Approximate values: calculated results with some random noise added.

Method: approximate HSE06 hybrid DFT; property: metastable (2−/3−) level's depth below the conduction band minimum; structure: the F–vacancy complex ($\mathrm{F_{O}}$–$\mathrm{V_{Hf}}$) in HfZrO$_{4}$ (HZO) (Pc, atomically ordered alloy) (remark: F_O–v_Hf can rearrange into a lower defect); value: 4.71 eV.
The approximate r2SCAN+rVV10 with HSE06 band edges prediction for the conduction band offset of InGaO$_{3}$ with respect to GaAs of hexagonal InGaO$_{3}$(11-20) on cubic GaAs(110) is about -0.1 eV.
Checked the approximate r2SCAN meta-GGA 3D migration energy E$_{m}$ (upper bound) for Ga migration by the interstitial mechanism in AlN (P63mc, wurtzite, charge +3) and got about 1.62 eV.
[approximate HSE06 + SOC] The conduction band offset of CdSe with respect to Zn$_{0.5}$Cd$_{0.5}$Te for the ZnCdTe (50% Zn)/CdSe heterojunction grown on Zn$_{0.5}$Cd$_{0.5}$Te(001) is -0.47 eV.
With the approximate r2SCAN+rVV10 with HSE06 band edges functional, the valence band offset of SnSb$_{2}$Te$_{4}$ with respect to Mg(OH)$_{2}$ for a vertical Mg(OH)$_{2}$/SnSb$_{2}$Te$_{4}$ heterostructure of monolayers (remark: this method failed a lab check: barrier for holes) works out to about 0.46 eV.
Density functional theory with approximate dielectric-dependent hybrid + SOC puts the valence band offset of β-Al$_{0.5}$Ga$_{1.5}$O$_{3}$ with respect to β-Al$_{1.25}$In$_{0.25}$Ga$_{0.5}$O$_{3}$ for the β-(Al$_{0.25}$Ga$_{0.75}$)$_{2}$O$_{3}$/β-Al$_{1.25}$In$_{0.25}$Ga$_{0.5}$O$_{3}$ heterojunction grown on β-Ga$_{2}$O$_{3}$(−201) (remark: this method failed a lab check: barrier for holes) at 0.3 eV.
Turning to the Sn–vacancy complex ($\mathrm{Sn_{In}}$–$\mathrm{V_{Ga}}$) in InGaZnO$_{4}$ (IGZO) (P2/m, atomically ordered alloy) (remark: the host may rearrange around Sn_In–v_Ga(+1)), the approximate PBE0 (+/−) level relative to the valence band maximum amounts to about 1.49 eV.
